amorphous Ge20S34Te46
functional: ML-r²SCAN+D3
remark: a learned potential made the glass
form. energy: -0.06 eV per atom

amorphous silicon-arsenic-tellurium-selenium (16 at.% Si, 9 at.% As, 22 at.% Te and 53 at.% Se)
functional: ML-r²SCAN+D3
remark: a learned potential made the glass
form. energy: -0.15 eV per atom

amorphous Y64Ta20Si16 oxide
functional: ML-DFT (r2SCAN)
remark: a learned potential made the glass
form. energy: -3.46 eV per atom

amorphous Si21.03Sc13.9Ti0.71O64.35
functional: ML-DFT (r2SCAN)
remark: a learned potential made the glass
form. energy: -3.19 eV per atom

amorphous Si51Al49 oxynitride with 17% N
functional: ML-DFT (r2SCAN)
remark: a learned potential made the glass
form. energy: -2.63 eV per atom

amorphous Si19.3Y13.8Sr8.8O37.7N20.3
functional: ML-DFT (r2SCAN)
remark: a learned potential made the glass
form. energy: -2.63 eV per atom

amorphous Mg60Al31Y5Si4 oxide
functional: ML-DFT (r2SCAN)
remark: a learned potential made the glass
form. energy: -2.98 eV per atom

amorphous germanium-silicon-arsenic-selenium (12 at.% Ge, 3 at.% Si, 20 at.% As and 65 at.% Se)
functional: ML-r²SCAN+D3
remark: a learned potential made the glass
form. energy: -0.11 eV per atom

amorphous silicon-antimony-tellurium (5 at.% Si, 33 at.% Sb and 62 at.% Te)
functional: ML-r²SCAN+D3
remark: a learned potential made the glass
form. energy: 0.01 eV per atom

amorphous Al43Mg31Si26 oxide
functional: ML-DFT (r2SCAN)
remark: a learned potential made the glass
form. energy: -3.01 eV per atom

non-crystalline SiMgTiON (20.4 at.% Si, 16.3 at.% Mg, 4.1 at.% Ti, 47.4 at.% O and 11.9 at.% N)
functional: ML-DFT (r2SCAN)
remark: a learned potential made the glass
form. energy: -2.55 eV per atom

amorphous Y57Al43 oxide
functional: ML-DFT (r2SCAN)
remark: a learned potential made the glass
form. energy: -3.46 eV per atom

amorphous germanium-arsenic-tellurium (9 at.% Ge, 25 at.% As and 66 at.% Te)
functional: ML-r²SCAN+D3
remark: a learned potential made the glass
form. energy: 0.11 eV per atom

amorphous germanium-antimony-sulfur (9 at.% Ge, 19 at.% Sb and 72 at.% S)
functional: ML-r²SCAN+D3
remark: a learned potential made the glass
form. energy: -0.14 eV per atom

amorphous Ge29.6Y4.4O65.9
functional: ML-DFT (r2SCAN)
remark: a learned potential made the glass
form. energy: -2.27 eV per atom

non-crystalline silicon aluminum lanthanum oxide (Si₀.₈₁Al₀.₁₂La₀.₀₇O₁.₉₀₅)
functional: ML-DFT (r2SCAN)
remark: a learned potential made the glass
form. energy: -2.99 eV per atom

amorphous germanium-silicon-tellurium (23 at.% Ge, 9 at.% Si and 68 at.% Te)
functional: ML-r²SCAN+D3
remark: a learned potential made the glass
form. energy: 0.05 eV per atom

amorphous arsenic-selenium-sulfur (46 at.% As, 6 at.% Se and 48 at.% S)
functional: ML-r²SCAN+D3
remark: a learned potential made the glass
form. energy: -0.04 eV per atom

amorphous Si28.2Ti4La1.3O66.4
functional: ML-DFT (r2SCAN)
remark: a learned potential made the glass
form. energy: -2.98 eV per atom

amorphous germanium-arsenic-antimony-sulfur (12 at.% Ge, 22 at.% As, 13 at.% Sb and 53 at.% S)
functional: ML-r²SCAN+D3
remark: a learned potential made the glass
form. energy: -0.15 eV per atom

amorphous Si72Mg28 oxynitride with 6% N
functional: ML-DFT (r2SCAN)
remark: a learned potential made the glass
form. energy: -2.77 eV per atom

amorphous silicon-arsenic-selenium-sulfur (12 at.% Si, 14 at.% As, 55 at.% Se and 19 at.% S)
functional: ML-r²SCAN+D3
remark: a learned potential made the glass
form. energy: -0.18 eV per atom

amorphous As39Ge8Te43S10
functional: ML-r²SCAN+D3
remark: a learned potential made the glass
form. energy: 0.07 eV per atom

amorphous germanium-antimony-selenium (41 at.% Ge, 28 at.% Sb and 31 at.% Se)
functional: ML-r²SCAN+D3
remark: a learned potential made the glass
form. energy: -0.03 eV per atom

amorphous Si23.3Al12O64.7
functional: ML-DFT (r2SCAN)
remark: a learned potential made the glass
form. energy: -2.96 eV per atom

amorphous As63Mg37 oxide
functional: ML-DFT (r2SCAN)
remark: a learned potential made the glass
form. energy: -2.26 eV per atom

amorphous antimony-selenium-sulfur (36 at.% Sb, 54 at.% Se and 10 at.% S)
functional: ML-r²SCAN+D3
remark: a learned potential made the glass
form. energy: -0.16 eV per atom

amorphous Ga16.8Y12La11.2O60
functional: ML-DFT (r2SCAN)
remark: a learned potential made the glass
form. energy: -3.05 eV per atom

amorphous Sb77Sc14Ta5Ti4 oxynitride with 37% N
functional: ML-DFT (r2SCAN)
remark: a learned potential made the glass
form. energy: -1.40 eV per atom

amorphous Al15.2Mg12.1Ta5.8Si5.8O61.1
functional: ML-DFT (r2SCAN)
remark: a learned potential made the glass
form. energy: -3.01 eV per atom

amorphous Al34.6Ta3.8O61.5
functional: ML-DFT (r2SCAN)
remark: a learned potential made the glass
form. energy: -3.09 eV per atom

amorphous As40Se60
functional: ML-r²SCAN+D3
remark: a learned potential made the glass
form. energy: -0.02 eV per atom